Read every value below as a machine-learned estimate of what the stated method would give, not as a calculation or measurement. Some random noise has been added.

The predicted total binding energy (fully separated minus clustered, neutral charge states throughout) for a vacancy whose nearest neighbours include two P and two Mg in diamond-cubic germanium, using surrogate DFT-HSE06, is 4.9 eV.
The surrogate DFT-HSE06 value of the total association energy (energy released when the vacancy and all dopants come together, all species neutral) for the vacancy-centred Te2Al2V cluster in diamond cubic elemental silicon (Fd-3m) is 7.4 eV.
What does surrogate DFT-r2SCAN give for the bulk-to-interface transfer energy (dopant energy at the best interface site minus that in the semiconductor) of Al at an interstitial site located at the Si (110)/Ca$_{5}$Ge$_{3}$ boundary (remark: an idealized interface)? -2.4 eV.
Using surrogate DFT-r2SCAN, we find that the segregation energy (minimum dopant energy over interface sites minus its energy within the semiconductor) for a substitutional As atom at the interface between Cr$_{3}$Si and Si (100) (remark: an idealized interface) is about -0.64 eV.
Applied to the P_Ge–Pt_i complex in Ge, surrogate DFT-HSE06 gives the complex binding energy (> 0 is attractive) for neutral defects as 0.4 eV.
The pair binding energy (neutral defects, positive if bound) for an As vacancy complexed with a Ni-on-B substitution in cubic BAs (F-43m), according to surrogate DFT-HSE06, is 2.6 eV.
The surrogate DFT-r2SCAN number for the segregation energy (dopant energy at the best interface site minus that inside the semiconductor) of Ta on Si (100) with the Sc_i defect at the interface (remark: an idealized interface) is about -1.98 eV.
For one Sb atom in place of a host Ge atom placed at the VIr$_{3}$-on-Ge (100) interface (remark: an idealized interface), surrogate DFT-r2SCAN gives the segregation energy per dopant atom as about -0.9 eV.
Within the surrogate DFT-r2SCAN approximation, the solute segregation energy (energy with the dopant at its preferred interface site less that with it in the semiconductor) for the Li_i defect where NiSi (MnP type) meets SiGe (110) (remark: an idealized interface) takes the value -0.8 eV.
Going by surrogate DFT-r2SCAN, the bulk-to-interface segregation energy for a single F interstitial at the interface of SiGe (110) with an overlayer of Sn (remark: an idealized interface) should be about -1.2 eV.
Question: For the Li interstitial attached to a single In4V defect in Ge (remark: all defects neutral), what is the binding energy of the added interstitial in surrogate DFT-HSE06? Answer: about 1.2 eV.
With surrogate DFT-HSE06, the E$_{bind}$ (neutral pair from neutral constituents, isolated defects minus complex) for substitutional S on the Si site complexed with substitutional Ni on the Si site (S$_{\mathrm{Si}}$–Ni$_{\mathrm{Si}}$) in zinc-blende SiGe (an ordered alloy) is about 1.35 eV.
With the surrogate DFT-r2SCAN functional, the work of separation (relaxed, with the impurity staying on whichever surface gives the lower energy) for an interface holding Cl at 7.7 atoms per nm² between CoAl (110) and MoB$_{2}$ (01$\bar{1}$2) (remark: not checked against measurements) works out to 0.5 J m-2.
Our surrogate DFT-r2SCAN estimate of the segregation energy (final minus initial energy as the dopant leaves the semiconductor interior for the best interface site) for TiSi$_{2}$ (C54) on Ge (110) with an extra Li atom between lattice sites at the interface (remark: an idealized interface) is about -0.8 eV.
In surrogate DFT-r2SCAN, the minimum segregation energy (interface minus semiconductor interior, at the most favourable site) associated with a single Nb interstitial in the interfacial region of Pb (fcc)/Ge (100) (remark: an idealized interface) is -1.7 eV.
